Estimates, from a fitted model

# ML-estimated highest phonon frequency [meV]; ML-estimated Debye temperature [K]
Y3Se4: 27.1, 260
KOF3: 112, 200
ScSF: 55.2, 440
Cs6Cd3Ge3Sb2P6: 46.0, 170
K9V3Zn2O14: 109, 310
Fe1.4Al0.6O3: 93.1, 650
BiTa4Se8: 34.0, 200
YAl3Rh0.4B3.6O12: 169, 750
SrBiO2(CaO3): 81.3, 370
GeGaFeO4: 96.7, 500
Br11H2CCl11: 184, 120
Ni(HS)2 (P-3m1): 293, 310
Rb2Zr2O5: 90.3, 370
Si2MnTeO6: 127, 420
Cu3SeO3Cl: 84.0, 230
InCl3: 38.3, 170